Estimates, from a fitted model

For each compound: ML-estimated band gap [eV]; ML-estimated Debye temperature Θ_D [kelvin]; ML-estimated thermal conductivity [W/(m K)]; ML-estimated modulus of rigidity [GPa]
Ba<sub>0.4</sub>Sr<sub>0.6</sub>Ga<sub>2</sub>GeS<sub>6</sub>: 3.26 281 0.8 22
EuCdSiS<sub>4</sub>: 2.64 255 1.4 22
ErInO<sub>3</sub>: 3.72 406 10 65
Cs<sub>2</sub>TbTlSe<sub>4</sub> (space group Fddd): 1.92 134 0.58 11
As2CdSi0.6Sn0.4: 0.91 251 3.0 30
Na1.9H0.1IrO3: 0.34 349 3.3 36
LaZnO3: 3.47 400 4.2 61
Rb<sub>2</sub>KFeCl<sub>6</sub>: 2.16 186 1.1 8
Rb<sub>2</sub>TeBr<sub>1.3</sub>Cl<sub>4.7</sub>: 2.35 151 0.50 7.5
YMg<sub>3</sub>As<sub>3</sub>: 1.20 349 4.0 39
Ca3AlNa2.55K0.45P4: 2.07 360 2.1 25
Li<sub>0.95</sub>Cu<sub>0.05</sub>HS: 3.55 323 3.2 11
AgS<sub>2</sub>Tm: 2.50 223 1.1 25
In<sub>0.8</sub>Ge<sub>0.2</sub>O: 2.02 310 4.3 39
CsSnCl<sub>0.4</sub>Br<sub>2.6</sub>: 1.88 138 0.50 9
Al<sub>2</sub>Bi<sub>3</sub>Te<sub>7</sub>I: 0.66 150 0.54 14